the In2S3 homobilayer was studied in ML-r2SCAN+rVV10 (remark: this method failed a lab check), where its separation energy per unit area equals 0.311 J m⁻². the VOBr2 homobilayer was studied in ML-r2SCAN+rVV10 (remark: this method failed a lab check), where its separation energy per unit area equals 0.235 J m⁻². Within ML-r2SCAN+rVV10, the BiGaTe3 homobilayer (remark: this method failed a lab check) is found to have a separation energy per unit area of 0.272 J m⁻². bilayer BiAs was studied in ML-r2SCAN+rVV10 (remark: this method failed a lab check), where its separation energy per unit area equals 0.372 J m⁻². the Lu3Se4 homobilayer was studied in ML-r2SCAN+rVV10 (remark: this method failed a lab check), where its separation energy per unit area equals 0.307 J m⁻². Within ML-r2SCAN+rVV10, bilayer MgCu3Cl2(OH)6 (remark: this method failed a lab check) is found to have a separation energy per unit area of 0.740 J m⁻². Within ML-r2SCAN+rVV10, the MoNF homobilayer (remark: this method failed a lab check) is found to have a separation energy per unit area of 0.354 J m⁻². Within ML-r2SCAN+rVV10, the ReSeS homobilayer (remark: this method failed a lab check) is found to have a separation energy per unit area of 0.333 J m⁻².